Within ML-r2SCAN, PtPd2Ni3Sc4Mg2 (C2/m) is found to have a resistivity times mean free path along worst axis of 16.8 ×10⁻¹⁶ Ω m².

Within ML-r2SCAN, CoHf4Ge3 (C2/c) is found to have a resistivity times mean free path along worst axis of 37.9 ×10⁻¹⁶ Ω m².

Nb9LiO20 (P-1) was studied in ML-r2SCAN, where its resistivity times mean free path along worst axis equals 226 ×10⁻¹⁶ Ω m².

Al8Zn4LaSi (P4mm) was studied in ML-r2SCAN, where its resistivity times mean free path along worst axis equals 41.0 ×10⁻¹⁶ Ω m².

Within ML-r2SCAN, AuAg3Lu14Se4 (Imm2) is found to have a resistivity times mean free path along worst axis of 96 ×10⁻¹⁶ Ω m².

Cd2Ru4IrHf (I4/mmm) was studied in ML-r2SCAN, where its resistivity times mean free path along worst axis equals 26.6 ×10⁻¹⁶ Ω m².

Within ML-r2SCAN, SnSrBaGe (Amm2) is found to have a resistivity times mean free path along worst axis of 106 ×10⁻¹⁶ Ω m².

Within ML-r2SCAN, Pt9NiV4Mg5Y9 (P-1) is found to have a resistivity times mean free path along worst axis of 46.0 ×10⁻¹⁶ Ω m².

NiCuSe4 (P2/m) was studied in ML-r²SCAN+rVV10, where its resistivity times mean free path along worst axis equals 22.1 ×10⁻¹⁶ Ω m².

AlZn2PtSc (Imm2) was studied in ML-r2SCAN, where its resistivity times mean free path along worst axis equals 14.0 ×10⁻¹⁶ Ω m².

AuSr2 (Pnma) was studied in ML-r2SCAN, where its resistivity times mean free path along worst axis equals 34.0 ×10⁻¹⁶ Ω m².

Within ML-r2SCAN, Al7Pt4Sr3 (C2/m) is found to have a resistivity times mean free path along worst axis of 39.8 ×10⁻¹⁶ Ω m².

Within ML-r2SCAN, Pd3Pt2In4 (C2/m) is found to have a resistivity times mean free path along worst axis of 16.8 ×10⁻¹⁶ Ω m².

Within ML-r2SCAN, In4IrSr (Pmma) is found to have a resistivity times mean free path along worst axis of 37.6 ×10⁻¹⁶ Ω m².

ZrCu2P2 (P-3m1) was studied in ML-r2SCAN, where its resistivity times mean free path along worst axis equals 49.1 ×10⁻¹⁶ Ω m².

Within ML-r2SCAN, ZnY4S3 (I4/mmm) is found to have a resistivity times mean free path along worst axis of 40.3 ×10⁻¹⁶ Ω m².

Within ML-r2SCAN, NiMnLaGe2 (I-4m2) is found to have a resistivity times mean free path along worst axis of 23.7 ×10⁻¹⁶ Ω m².

Within ML-r2SCAN, GeCd3 (P6_3/mmc) is found to have a resistivity times mean free path along worst axis of 19.9 ×10⁻¹⁶ Ω m².

Mg2Cu3AgAs4 (P-4m2) was studied in ML-r2SCAN, where its resistivity times mean free path along worst axis equals 41.8 ×10⁻¹⁶ Ω m².

SnNb3Zr4O8 (Pmmn) was studied in ML-r2SCAN, where its resistivity times mean free path along worst axis equals 216 ×10⁻¹⁶ Ω m².

Within ML-r2SCAN, Pd2IrTh (P4/mmm) is found to have a resistivity times mean free path along worst axis of 16.1 ×10⁻¹⁶ Ω m².

Within ML-r2SCAN, CdRuSc2 (P4/mmm) is found to have a resistivity times mean free path along worst axis of 14.7 ×10⁻¹⁶ Ω m².

Within ML-r2SCAN, ScPd2Ba (P6_3/mmc) is found to have a resistivity times mean free path along worst axis of 38.5 ×10⁻¹⁶ Ω m².

Within ML-r2SCAN, InRu4Nb3 (Pmma) is found to have a resistivity times mean free path along worst axis of 32.9 ×10⁻¹⁶ Ω m².

Ni2Co2Ga7Zr3 (I4/mmm) was studied in ML-r2SCAN, where its resistivity times mean free path along worst axis equals 41.0 ×10⁻¹⁶ Ω m².

RhNiEr (Imma) was studied in ML-r2SCAN, where its resistivity times mean free path along worst axis equals 13.5 ×10⁻¹⁶ Ω m².

YSc3Be32Ni2 (R3m) was studied in ML-r2SCAN, where its resistivity times mean free path along worst axis equals 23.8 ×10⁻¹⁶ Ω m².

Within ML-r2SCAN, Ti8AlSi2 (Immm) is found to have a resistivity times mean free path along worst axis of 44.4 ×10⁻¹⁶ Ω m².

Within ML-r2SCAN, Ni3Cu5Zn11Ba5 (P3) is found to have a resistivity times mean free path along worst axis of 38.9 ×10⁻¹⁶ Ω m².

Within ML-r2SCAN, RhTa3B3 (Cmcm) is found to have a resistivity times mean free path along worst axis of 23.2 ×10⁻¹⁶ Ω m².

Nb2Ru5Ga (Pbam) was studied in ML-r2SCAN, where its resistivity times mean free path along worst axis equals 20.5 ×10⁻¹⁶ Ω m².

Within ML-r2SCAN, SrMg4Zn5 (P4/mmm) is found to have a resistivity times mean free path along worst axis of 20.4 ×10⁻¹⁶ Ω m².